Within ML-r2SCAN+rVV10, amorphous P17Te49Se34 (remark: a learned potential made the glass) is found to have a dens. of 4.9 g/cm³.
Within ML-HSE06, Fe4In2O9 in P-3c1 is found to have an electronic part of the relative permittivity (εel) of 5.2.
The (12-35) facet of Zr2AgB3 in R-3m was studied in ML-r²SCAN, where its work function Φ equals 3.8 eV.
The (113) surface of Ca2Ni4AlGe3 in P-4m2 was studied in ML-r²SCAN, where its work function Φ equals 3.8 eV.
Within ML-r²SCAN, Th2Ti5PSe7 in Cmm2 is found to have a predicted band gap Eg of 0.0 eV.
Within ML-r2SCAN+rVV10 with HSE06 band edges, the single-layer MoS2/Cu3Au(111) interface (remark: this method failed a lab check) is found to have an electron injection barrier of 0.5 eV.
Within ML-r2SCAN with HSE06 band edges, Hf5Ga3 on O-terminated diamond(001) (remark: this method failed a lab check) is found to have an electron injection barrier of 3.0 eV.
Within ML-r²SCAN, Sc3VN4 in Cmmm is found to have a rigidity modulus of 175 GPa.